{"formula": "TlSeH", "sg": "P21/m, no. 11", "xc": "ML-r2SCAN+rVV10", "predicted least direct gap slope with log volume [eV]": 2.23}
{"formula": "La2Y2Ho2NiS10", "sg": "C2/c", "xc": "ML-r²SCAN", "remark": "4f levels left out", "predicted least direct gap slope with log volume [eV]": 2.14}
{"formula": "V2CrO8", "sg": "C2/m", "xc": "ML-r²SCAN", "predicted least direct gap slope with log volume [eV]": 0.01}
{"formula": "LaRh(BO3)2", "sg": "R-3", "xc": "ML-r²SCAN", "predicted least direct gap slope with log volume [eV]": -2.64}